{"formula": "Sm3Ta2P11Pt6", "sg": "No. 74", "xc": "ML-DFT (r2SCAN)", "plasma frequency [eV]": 2.28}
{"formula": "HfCu6O8Br", "sg": "No. 225", "xc": "ML-DFT (r2SCAN)", "plasma frequency [eV]": 1.03}
{"formula": "Mn9Cu3Ag2O20", "sg": "Cmmm", "xc": "ML-r2SCAN+U", "plasma frequency [eV]": 1.56}
{"formula": "La-Y-Sc compound LaYSc2", "sg": "No. 38", "xc": "ML-DFT (r2SCAN)", "plasma frequency [eV]": 2.18}
{"formula": "Sr-Ni-Ag-Sc compound Sr2Ni4AgSc3", "sg": "No. 115", "xc": "ML-DFT (r2SCAN)", "plasma frequency [eV]": 3.16}
{"formula": "Sc4Zr5S9", "sg": "P-6m2", "xc": "ML-r2SCAN+rVV10", "plasma frequency [eV]": 1.85}
{"formula": "La-Pt-Cu compound La6Pt2Cu", "sg": "No. 139", "xc": "ML-DFT (r2SCAN)", "plasma frequency [eV]": 2.96}
{"formula": "CuZnAuSnSe4", "sg": "No. 82", "xc": "ML-r2SCAN+rVV10", "plasma frequency [eV]": 0.59}
{"formula": "Zn-Sn compound Zn3Sn7", "sg": "No. 229", "xc": "ML-DFT (r2SCAN)", "plasma frequency [eV]": 7.92}
{"formula": "Nb3Zn4Se (niobium zinc selenide)", "sg": "No. 140", "xc": "ML-DFT (r2SCAN)", "plasma frequency [eV]": 3.01}
{"formula": "Co-Fe-Au compound CoFe2Au3", "sg": "No. 123", "xc": "ML-DFT (r2SCAN)", "plasma energy in r2SCAN [eV]": 6.15}
{"formula": "TiFeRhGa", "sg": "F-43m", "xc": "ML-DFT (r2SCAN)", "plasma frequency [eV]": 1.14}
{"formula": "Zr-Rh-Pd compound Zr12RhPd3", "sg": "No. 123", "xc": "ML-DFT (r2SCAN)", "plasma frequency [eV]": 3.27}
{"formula": "Pa2Cu2Ge3", "sg": "Cmcm", "xc": "ML-DFT (r2SCAN)", "plasma energy in r2SCAN [eV]": 1.74}
{"formula": "Fe-Ni-Pt compound FeNiPt", "sg": "No. 194", "xc": "ML-DFT (r2SCAN)", "plasma frequency [eV]": 5.80}
{"formula": "YNb6Cu", "sg": "Cmmm", "xc": "ML-DFT (r2SCAN)", "plasma frequency [eV]": 4.53}
{"formula": "CaRh4Ge6 (calcium rhodium germanide)", "sg": "No. 121", "xc": "ML-DFT (r2SCAN)", "plasma frequency [eV]": 2.83}
{"formula": "Sr2Ca2Zn3Cu3", "sg": "I-42m", "xc": "ML-DFT (r2SCAN)", "plasma frequency [eV]": 3.93}
{"formula": "MgSn2Sb2", "sg": "Cmc21", "xc": "ML-r2SCAN+rVV10", "plasma frequency [eV]": 2.71}
{"formula": "Si3Te2S", "sg": "No. 63", "xc": "ML-r2SCAN+rVV10", "plasma frequency [eV]": 1.01}
{"formula": "IrNb3S8", "sg": "C2/m", "xc": "ML-r2SCAN+rVV10", "plasma frequency [eV]": 2.63}
{"formula": "Ba-W-Al-Ag compound Ba2W6AlAg", "sg": "No. 8", "xc": "ML-DFT (r2SCAN)", "plasma frequency [eV]": 2.83}
{"formula": "Sc-Ni-Al compound Sc2NiAl3", "sg": "No. 194", "xc": "ML-DFT (r2SCAN)", "plasma frequency [eV]": 3.23}
{"formula": "Nb-Co-Pt compound NbCo4Pt", "sg": "No. 216", "xc": "ML-DFT (r2SCAN)", "plasma frequency [eV]": 3.20}